A fitted model's guesses for known or invented materials (not calculations)

formula	symmetry	functional	bulk elastic modulus [GPa]
Ba2Y2HfCO2N2	Cmmm	ML-r2SCAN	120
Mg3Ge9Te36C	R3m	ML-PBEsol	27
Ti14In7Te3Pd14	P4/mmm	ML-r2SCAN	96
ZnSr	Pm-3m	ML-r²SCAN+rVV10	29
Sr2LaSc4In3O2	I4/mmm	ML-r2SCAN	56
Hf5Sc2Ga4Ru5	P-62m	ML-r2SCAN	156
Rh3IrPt12	P4/mmm	ML-r2SCAN	270
Nb2Ag3PIF12	P-1	ML-r²SCAN+rVV10	24